ML estimates for known or invented materials (not simulated directly)

a-TaO0.814N1.124 by ML-r2SCAN with HSE06's shift (remark: a learned potential made the glass; this method failed a lab check) → estimated Tauc gap 3.1 eV
Y3La9Se16 (space group No. 65), (010) facet by ML-r²SCAN → surface energy 0.5 J/m²
Pt4BaO9 (space group No. 150), interstitial Ba diffusion, ion charge: 2, path: the easiest by ML-HSE06 on a learned potential's paths → migration barrier 1.4 eV
Ni(111) on NaCl(001) (rock salt structure) by ML-r2SCAN+rVV10 with HSE06 band edges → electron barrier 2.7 eV